Estimated by a model fitted to DFT

According to ML-predicted HSE06, a nearest-neighbor pair of a F_N substitution and carbon substituting for gallium in wurtzite GaN (remark: shallow levels aren't counted) has a ε(+3/+1) referenced to the valence band edge of 1.98 eV.

According to surrogate HSE06, Zn on Si's site next to interstitial Ni in 4H-SiC [P63mc] (remark: shallow levels aren't counted) has a E(+1/0) − E_VBM of 0.06 eV.

According to ML-HSE06, a nearest-neighbor pair of an extra, interstitial Ni atom and an Al atom occupying a Ga site in β-Ga2O3 (remark: shallow levels aren't counted) has a location of ε(+2/+1) above the valence band edge of 2.5 eV.

According to estimated HSE06, a nearest-neighbor pair of interstitial Li and substitutional Nb on the Hf sublattice in monoclinic HfO2 [P21/c] (remark: shallow levels aren't counted) has a 0/-1 charge-state transition energy above the VBM of 5.6 eV.